ML-r²SCAN gives orthorhombic Ir2MgRh2 [Pmmn, #59] an intraband plasma frequency of 4.62 eV.

ML-r²SCAN predicts that rhombohedral AlMg3Sm4 [R-3m, #166] has an intraband plasma frequency of 2.70 eV.

ML-r²SCAN gives tetragonal CuFeSi2Y [I-4m2, #119] an intraband plasma frequency of 2.83 eV.

ML-r²SCAN gives BaLa2NbRh4 [P-6m2] an intraband plasma frequency of 3.05 eV.

ML-r²SCAN predicts that Y3ThSc3Si4Pt2 [P1] has an intraband plasma frequency of 1.77 eV.

ML-r²SCAN predicts that trigonal Cu2Si2Ta [P-3m1, #164] has an intraband plasma frequency of 5.06 eV.

ML-r2SCAN, from the Fermi surface predicts that orthorhombic Al2B5SnTi [Pnma, #62] has an average plasma frequency ωp of 4.07 eV.

ML-r2SCAN+rVV10 gives tetragonal Mg2RuY2 [I4/mmm, #139] an intraband plasma frequency of 4.46 eV.